Learned estimates of DFT results for real and hypothetical materials:

Q: What does ML-r2SCAN give for neutral V_As in Al₅As₃S₃ (Cm, No. 8) (arsenic-rich environment)?
A: The energy of formation is 4.09 eV.

Task: estimate the ML-r2SCAN result for neutral v_O in La₃V₁₆Pd₂O₉ (I4/mmm, No. 139) (oxygen-rich environment).
Answer: energy of formation 5.66 eV

Task: estimate the ML-r2SCAN+rVV10 result for a neutral Ge vacancy in CuGeAsTe (R3m) (Ge-rich).
Answer: energy of formation 0.91 eV

Q: What does ML-r2SCAN+rVV10 give for a neutral Br vacancy in K2AuIBr4Cl2 (P2) (Br-rich)?
A: The energy of formation is 0.93 eV.

Q: What does ML-r2SCAN give for a neutral O vacancy in Na6SbAsO6 (Fmm2) (O-rich)?
A: The energy of formation is 3.54 eV.

Q: What does ML-r2SCAN+U give for neutral V_O in C₆H₁₀CoO₆ (C2/c, No. 15) (oxygen-rich environment)?
A: The energy of formation is 3.91 eV.

Task: estimate the ML-r2SCAN result for a neutral Ru vacancy in Ru5Mg3 (I4/mcm) (Ru-rich).
Answer: energy of formation 0.95 eV

Q: What does ML-r2SCAN give for neutral V_N in ScZrNS (R3m, No. 160) (nitrogen-rich environment)?
A: The energy of formation is 4.35 eV.

Task: estimate the ML-r2SCAN result for neutral V_O in CsMn₂O₆ (Fd3̄m, No. 227) (oxygen-rich environment).
Answer: energy of formation -0.19 eV

Task: estimate the ML-r2SCAN result for neutral V_B in LaBO₃ (P6₃cm, No. 185) (boron-rich environment).
Answer: energy of formation 8.84 eV

Task: estimate the ML-r2SCAN result for neutral V_Ti in Cr₂Ti₂O₇ (Fd3̄m, No. 227) (titanium-rich environment).
Answer: energy of formation 11.00 eV

Task: estimate the ML-r2SCAN result for neutral V_Al in ZrNi₂ZnAl₄ (P222₁, No. 17) (aluminum-rich environment).
Answer: energy of formation 2.38 eV

Q: What does ML-r2SCAN+rVV10 give for neutral V_Te in Cu₂MgSiTe₄ (Pmn2₁, No. 31) (tellurium-rich environment)?
A: The energy of formation is 2.54 eV.

Task: estimate the ML-r2SCAN+rVV10 result for neutral V_S in MgCr₂S₄ (C2/m, No. 12) (sulfur-rich environment).
Answer: energy of formation 3.28 eV

Q: What does ML-r2SCAN give for neutral V_Os in TaOsSi (P6̄2m, No. 189) (osmium-rich environment)?
A: The energy of formation is 1.32 eV.

Task: estimate the ML-r2SCAN result for neutral V_Fe in Ba₃Al₈FeIrO₁₆ (R3̄c, No. 167) (iron-rich environment).
Answer: energy of formation 1.28 eV